Estimates, from a fitted model

# ML-estimated coefficient of thermal conductivity [W m⁻¹ K⁻¹]; ML-estimated average atomic volume [Å³]; ML-estimated bulk modulus [GPa]
Mg0.11Tm0.001Mo1.889O4: 10 11.04 220
Br0.7B0.3N (P6_3mc, No. 186): 2.9 20.7 11
HfNiSb: 11 17.40 130
PtP2O6: 9 13.43 34
Al0.98In0.02As: 36 22.8 73
Na3Sr3Al4P7: 3.3 22.7 51
LaCuWO: 7.1 17.21 120
BaAg2SnTe4: 0.48 32.8 28
Ba7CaSi3As2O19: 1.4 15.74 80
Sc0.36Yb1.64Si2O7: 3.9 12.31 150
BaNd2S4: 1.4 25.9 62
SrPr6Hf7O24: 1.9 13.78 170
PI5: 0.79 41.4 9
Mg0.4Tm0.001Mo1.599O4: 4.4 11.39 160
Ge0.99Sn0.01Se: 1.6 23.0 36
AgSmTe2 (I-42d, No. 122): 0.9 29.3 46
Ag3NbS3.86P0.14: 0.8 23.9 29
Te3N2: 2.5 22.6 27
Na2(WO2)3(As2O7)2: 2.8 13.57 55
Cu0.7Ni0.3O: 6.2 9.83 110
HfSb: 13 23.3 100
Cr2Sn2S7: 2.1 20.0 45
ScSb5Ru3: 4.7 20.1 120
SrFPbBiSe3: 0.67 26.2 43